Estimates, from a fitted model

For each compound: ML-estimated bulk modulus [GPa]; ML-estimated average atomic volume [Å^3]
Ag0.9Sb0.1 89 17.86
Ba2MoO5 64 15.92
La2FeRhO6 162 12.27
EuRuGe3 (I4mm) 82 19.57
Rb5Mn3S (Cmcm) 11.7 41.0
Pr0.58Ce0.42As2Rh2 124 17.91
W2GeN 280 12.79
LiCo3P 127 11.49